Machine-learning estimates, not calculations

[ML-HSE06] monoclinic HfO2 (space group P21/c), nearest-neighbor pair of tin on the hafnium site and cadmium on the hafnium site: binding energy (positive if they attract) (Cd_Hf(+1) + Sn_Hf(0) → Cd_Hf–Sn_Hf(+1)) = 0.2 eV
[surrogate HSE06] monoclinic Ga2O3, C_O-Ge_Ga complex: binding energy at E_F = the host's own trapped hole's level = -1.34 eV
[ML-HSE06] zinc-blende CdTe, Al on the Cd sublattice and the Li-on-Cd substitution on neighbouring sites: binding energy (positive if they attract) (Al_Cd(+1) + Li_Cd(-1) → Al_Cd–Li_Cd(0)) = 0.33 eV
[ML-HSE06] hexagonal La2O3, Sn on La's site next to Te on O's site: binding energy (positive if they attract) (between neutral defects) = 1.13 eV
[surrogate HSE06] 4H-SiC (space group P63mc), substitutional S on the C site next to one Sn atom in place of a host C atom: neutral-state association energy = 0.06 eV
[surrogate HSE06] tetragonal GeO2, Cr at an interstitial site next to In occupying one Ge site: charge-neutral pair binding energy = 3.72 eV
[ML-estimated HSE06] fluorite CaF2, extra F atom between lattice sites and a single Ta atom replacing Ca on neighbouring sites: binding energy (positive if they attract) (between neutral defects) = 6.71 eV
[ML-estimated HSE06] wurtzite ZnO, C on Zn's site next to Ta on Zn's site: defect-pair binding energy for C_Zn(+2) + Ta_Zn(+1) → C_Zn–Ta_Zn(+3) = 0.24 eV
[ML-estimated HSE06] α-Al2O3, Ga-on-Al substitution adjacent to Sc at a site normally held by Al: binding energy (attraction positive) for Ga_Al(0) + Sc_Al(0) → Ga_Al–Sc_Al(0) = 0.04 eV
[ML-HSE06] 2H-MoS2 (space group P63/mmc), arsenic at a molybdenum site next to a chromium interstitial: fixed-charge binding energy (q = +1) = 1.37 eV
[surrogate HSE06] diamond-cubic Ge (space group Fd-3m), C on Ge's site next to Ca on Ge's site: E_B (neutral) = 1.05 eV
[ML-estimated HSE06] silicon, complex of B replacing a Si atom and a Na atom occupying a Si site: energy gain upon B_Si(-1) + Na_Si(0) → B_Si–Na_Si(-1) = 0.6 eV